Compound & Theory & Remark & Ideal work of separation [J m-2] \\
\hline
P-3m1 Ho2O2Se(0001) on I41/amd CaCrO4(100) & ML-r2SCAN+rVV10 & this method failed a lab check & 0.80 \\
Pm-3m NdHg(100) on Cmcm Ta3N5(110) & ML-r2SCAN+rVV10 & this method failed a lab check & 2.62 \\
Fm-3m Al(100) on C2221 BaNb2O6(021) & ML-r2SCAN+rVV10 & this method failed a lab check & 0.76 \\
F-43m SiC(110) on P-3m1 BaMg2As2(10-11), fit 2 & ML-r2SCAN+rVV10 & this method failed a lab check & 1.11 \\
rhombohedral RbLaSe$_{2}$(11$\bar{2}$0) covered by Cu3Au-type PaIr$_{3}$(110) & ML-r2SCAN+rVV10 & this method failed a lab check & 1.88 \\
P63/mmc Ti2GaN(0001) on I41/a SrAu2O4(112) & ML-r2SCAN+rVV10 & this method failed a lab check & 6.62 \\
I4/mmm In(101) on I4/mmm Ba2HfS4(001) & ML-r2SCAN+rVV10 & this method failed a lab check & 0.55 \\
P63/mmc Ru(10-11) on F-43m AlAs(110) & ML-r2SCAN+rVV10 & this method failed a lab check & 3.01 \\
Pnma Cr3C(001) on I4/mcm Mo5Si3(100) & ML-r2SCAN+rVV10 & this method failed a lab check & 5.26 \\
Cmcm ScSi(001) on I-42d CuInS2(110) & ML-r2SCAN+rVV10 & this method failed a lab check & 1.49 \\
P213 OsSi(110) on I4mm BaSrTi2O6(100) [perovskite (110)] & ML-r2SCAN+rVV10 & this method failed a lab check & 1.77 \\
R-3m Bi3Se4(0001) on P4/mmm K2PtCl4(001) & ML-r2SCAN+rVV10 & this method failed a lab check & 0.17 \\
PbFCl-type NdSF(001) covered by cubic Si(100) & ML-r2SCAN+rVV10 & this method failed a lab check & 1.11 \\
Pnma Sr2Si(001) on Ia-3 Y2O3(110) & ML-r2SCAN+rVV10 & this method failed a lab check & 1.12 \\
cubic TiC(100) covered by cubic ZrN(100) & ML-r2SCAN+rVV10 & this method failed a lab check & 2.68 \\
orthorhombic SrV$_{2}$O$_{6}$(100) covered by body-centered tetragonal In(101) & ML-r2SCAN+rVV10 & this method failed a lab check & 0.58 \\
cubic Cs$_{2}$PbCl$_{6}$(100) covered by hexagonal Nb$_{3}$Se$_{4}$(10$\bar{1}$0) & ML-r2SCAN+rVV10 & this method failed a lab check & 0.76 \\
monoclinic SrBi$_{2}$O$_{4}$(100) covered by cubic TlBr(110) & ML-r2SCAN+rVV10 & this method failed a lab check & 0.34 \\
NbOAs(100) (P2$_{1}$/c) covered by rock-salt NdTe(100), coincidence cell 2 & ML-r2SCAN+rVV10 & this method failed a lab check & 1.28 \\
hexagonal CdSe(11$\bar{2}$0) covered by tetragonal TaO$_{2}$(100) & ML-r2SCAN+rVV10 & this method failed a lab check & 0.59 \\
cubic NaCl(100) covered by hexagonal Nb$_{3}$Te$_{4}$(10$\bar{1}$0) & ML-r2SCAN+rVV10 & this method failed a lab check & 0.38 \\
P42/nmc Nb4O5(100) on P63/mmc MnSb(10-10), fit 2 & ML-r2SCAN+rVV10 & this method failed a lab check & 2.10 \\
orthorhombic Ta$_{3}$N$_{5}$(001) covered by C15 YPt$_{2}$(110) & ML-r2SCAN+rVV10 & this method failed a lab check & 2.85 \\
hcp Os(0001) covered by cubic SrO(100) & ML-r2SCAN+rVV10 & this method failed a lab check & 1.22 \\
β-SiB$_{3}$(010) covered by A15 Nb$_{3}$Au(100) & ML-r2SCAN+rVV10 & this method failed a lab check & 3.96 \\
cubic Mo$_{3}$Si(111) covered by monoclinic Ca$_{3}$V$_{2}$O$_{8}$(100) & ML-r2SCAN+rVV10 & this method failed a lab check & 1.94 \\
orthorhombic PtGeSe(010) covered by tetragonal ZrS(001) & ML-r2SCAN+rVV10 & this method failed a lab check & 0.92 \\
orthorhombic Bi$_{2}$TeO$_{5}$(100) covered by fcc Cu(100) & ML-r2SCAN+rVV10 & this method failed a lab check & 0.77 \\
P6/mmm MgB2(10-10) on Fm-3m K2O(111) & ML-r2SCAN+rVV10 & this method failed a lab check & 0.64 \\
LiCoO2 (10-14) (R-3m) deposited on HfO2 (101) (P4_2/nmc) & ML-r2SCAN+rVV10 & this method failed a lab check & 1.65 \\
Pnma Sb2S3(100) on Pca21 HfO2(100) & ML-r2SCAN+rVV10 & this method failed a lab check & 0.47 \\
P3221 SiO2(10-10) on P63/mmc Ru(0001), fit 3 & ML-r2SCAN+rVV10 & this method failed a lab check & 2.90 \\